ML estimates for real and hypothetical materials:

crystal	symmetry	theory	result
Cd3MgSi4As8	Cc	ML-HSEsol	high-frequency dielectric constant ε∞ 10
BaSrGa4O8	Imm2	ML-HSE06 hybrid DFT	high-frequency dielectric constant ε∞ 3.1
orthorhombic dirubidium molybdate	Pnma	ML-HSE06 hybrid DFT	high-frequency dielectric constant ε∞ 2.6
Cd2BaP2	P-3m1	ML-HSE06 hybrid DFT	high-frequency dielectric constant ε∞ 10
V2AsPPdO10	P2_1/c	ML-r2SCAN+U and HSE06	high-frequency dielectric constant ε∞ 3.9
ordered Mg0.5Zn0.5F2	P2_1/c	ML-r2SCAN+U and HSE06	high-frequency dielectric constant ε∞ 2.1
ordered Ba0.2Ca0.8O	C2/m	ML-HSE06 hybrid DFT	high-frequency dielectric constant ε∞ 3.5
Y3Ga5TiO14	P321	ML-r2SCAN meta-GGA	high-frequency dielectric constant ε∞ 4.0
TiRhSbO6	P4_2nm	ML-r2SCAN meta-GGA	high-frequency dielectric constant ε∞ 6.5
WInLaO6	P-31c	ML-PBEsol+U	high-frequency dielectric constant ε∞ 4.9
Os4ZnAl6Si	P21	ML-HSE06 hybrid DFT	high-frequency dielectric constant ε∞ 16
Ni2P2Se3S3	R-3m	ML-r2SCAN meta-GGA	ion-clamped dielectric constant (r²SCAN) 8
Ru3IrHgSb9Te3	R3	ML-r2SCAN meta-GGA	ion-clamped dielectric constant (r²SCAN) 23
potassium metaborate	I-42d	ML-r2SCAN meta-GGA	high-frequency dielectric constant ε∞ 2.8
MgNa2Te2	Cmc2_1	ML-HSE06 hybrid DFT	high-frequency dielectric constant ε∞ 4.8
RhSbS3	R-3	ML-r2SCAN and r2SCAN+rVV10	high-frequency dielectric constant ε∞ 14
Cd3Be2BaGeO8	P2_1/m	ML-HSE06 hybrid DFT	high-frequency dielectric constant ε∞ 3.6
SnCoLi2S4	P-1	ML-r2SCAN meta-GGA	ion-clamped dielectric constant (r²SCAN) 5.4
URb2Si4O12	P-1	ML-r2SCAN meta-GGA	high-frequency dielectric constant ε∞ 2.6
Li3Rb4K9Br16	Cmmm	ML-PBEsol+U	high-frequency dielectric constant ε∞ 2.7
Mg3CaB8O16	Pba2	ML-r2SCAN meta-GGA	high-frequency dielectric constant ε∞ 2.8
rubidium iodate	R3m	ML-HSE06 hybrid DFT	high-frequency dielectric constant ε∞ 3.1
Y2HfS5	Pnma	ML-r2SCAN meta-GGA	high-frequency dielectric constant ε∞ 7.9
TaK9As8I6	P4	ML-r2SCAN meta-GGA	ion-clamped dielectric constant (r²SCAN) 3.9